{"compound": "Sc5AgIn4 (111) surface", "space_group": "P4/mmm", "method": "ML-r2SCAN+D4", "surface energy σ [J m-2]": 1.23}
{"compound": "AgScO2", "space_group": "R-3m", "method": "ML-r2SCANh", "optical dielectric constant": 4.90}
{"compound": "Ti3Ga on Ga2AsSb(001)", "method": "ML-r2SCAN", "interface energy per unit area [J m-2]": 0.29}
{"compound": "Sc3SiC (101) surface", "space_group": "Cmcm", "method": "an ML model of the study of adsorption in HSE06+D4 (starting from r2SCAN+rVV10's structures)", "E_ads(S) from HSE06+D4 [eV]": -3.75}